Estimates, from a fitted model

# ML-estimated band gap E_g [electron-volts]; ML-estimated Debye θ [kelvins]; ML-estimated static relative permittivity; ML-estimated volume per atom [Å^3]
Ta$_{1.6}$Nb$_{0.4}$GeO$_6$: 2.82 400 58 12.46
Cs$_2$AgBi$_{0.4}$In$_{0.6}$Br$_6$: 2.28 140 11 35.3
Hg4InAgO6: 1.95 180 10 16.03
KBi$_{0.75}$Y$_{0.25}$Te$_3$O$_8$: 3.34 240 21 16.85
NaTi$_3$CuAsSe$_{10}$: 0.65 210 23 23.2
MgCr$_{1.88}$Rh$_{0.12}$O$_4$: 2.83 610 9 10.38
Cs2Pt0.06Pd0.94F6: 2.63 160 4.9 19.76
Y$_{1.98}$Dy$_{0.02}$HfS$_5$: 1.58 330 23 20.0
Ge$_{0.33}$TeBi$_{0.67}$: 0.16 160 160 31.0
GeTe$_{0.95}$Se$_{0.05}$: 0.66 210 100 27.1
CuZr0.97C0.03O3: 2.62 470 17 11.64
Rb$_3$Ta$_2$PSe$_{11}$: 1.63 140 10 29.5
Cd$_3$As$_{1.88}$P$_{0.12}$ [P4$_2$/nmc]: 0.16 190 21 25.3
Be$_{10}$H$_8$Br: 3.16 700 9 8.96
Be1.52Zn1.48P2 [P42/nmc]: 1.65 490 13 15.40
Sr$_7$La$_4$O$_{13}$: 4.92 360 25 17.39